## amorphous calcium-tellurium-selenium (6 at.% Ca, 37 at.% Te and 57 at.% Se)
ML-r²SCAN+rVV10 results
remark: a learned potential made the glass
formation energy: -0.02 eV/atom

## amorphous Hf/Zr-doped Ta2O5 (10 cation % Hf and 4 cation % Zr)
ML-r²SCAN+rVV10 results
remark: a learned potential made the glass
formation energy: -3.11 eV/atom

## amorphous Ge97B3 oxynitride with 16% N
ML-r²SCAN+rVV10 results
remark: a learned potential made the glass
formation energy: -1.48 eV/atom

## amorphous Sn57In23Zr20 oxide
ML-r²SCAN+rVV10 results
remark: a learned potential made the glass
formation energy: -2.14 eV/atom

## a-Al-Hf-B-O (cation ratio Al:Hf:B = 45:29:26)
ML-r²SCAN+rVV10 results
remark: a learned potential made the glass
formation energy: -3.21 eV/atom

## amorphous cobalt-hydrogen (45 at.% Co and 55 at.% H, 1.691 g/cm3)
ML-r²SCAN+rVV10 results
remark: a learned potential made the glass
formation energy: 0.19 eV/atom

## a-Zn-W-Sn-Ga-O (cation ratio Zn:W:Sn:Ga = 34:26:21:19)
ML-r²SCAN+rVV10 results
remark: a learned potential made the glass
formation energy: -1.92 eV/atom

## amorphous As47Sn21Ga16Zn16 oxide
ML-r²SCAN+rVV10 results
remark: a learned potential made the glass
formation energy: -1.71 eV/atom

## amorphous Zr-doped MgO (23 cation % Zr)
ML-r²SCAN+rVV10 results
remark: a learned potential made the glass
formation energy: -3.10 eV/atom

## a-Zr-Hf-Ba-O (cation ratio Zr:Hf:Ba = 45:41:14)
ML-r²SCAN+rVV10 results
remark: a learned potential made the glass
formation energy: -3.66 eV/atom

## amorphous As24Hf13Sb63
ML-r²SCAN+rVV10 results
remark: a learned potential made the glass
formation energy: -0.09 eV/atom

## a-Mg43Al6.7Sr2.1O34.2N14
ML-r²SCAN+rVV10 results
remark: a learned potential made the glass
formation energy: -2.22 eV/atom